| Formula | Symmetry | Method | Remark | Result |
|---|---|---|---|---|
| magnesium indium chromium fluoride (MgIn<sub>2</sub>CrF<sub>6</sub>) | #139 | ML-r²SCAN+U | without LO-TO splitting | top zone-centre optical mode 488 1/cm |
| La2Ga5Ni3SnPd | Cm | ML-r²SCAN | - | Drude plasma energy ħΩ_p 4.16 eV |